Neural-network predictions for known or invented materials (not simulated directly):

amorphous Ta87Ti8Ge5 oxide | ML-r2SCAN with HSE06's shift (remark: a learned potential made the glass; this method failed a lab check) | n (λ = 633 nm): 2.104
yttrium lanthanum palladium antimonide (YLaPd5Sb2) (P4/mmm, No. 123) | ML-DFT-r2SCAN | energy of cohesion: 4.62 eV per atom
amorphous Si94Ca6 oxynitride with 60% N | ML-r2SCAN+rVV10 (remark: a learned potential made the glass) | mean bond length: 1.775 Å
CuAlTeSe (Cc), at 300 K | ML-DFT-r2SCAN | coherences' conductivity κC as a percentage of total lattice thermal conductivity: 1.2
magnesium iron oxide (Mg2Fe2O5) (R3m, No. 160), O-site N (N_O) | ML-r2SCAN, against HSE06's band edges | depth of the deepest CTL from the closest band edge: 1.40 eV
ytterbium aluminum fluoride (YbAlF6) (Fm-3m, No. 225) | ML-DFT-HSE06 | estimated minimum direct energy gap: 6.25 eV
Y-Co-Al compound Y3Co4Al12 (P6_3/mmc, No. 194) | ML-DFT-r2SCAN | density of states at the Fermi level: 0.259 per eV per atom
K2Pu2UTe4Se2 (P-1) | ML-DFT-HSE06 | estimated minimum direct energy gap: 1.55 eV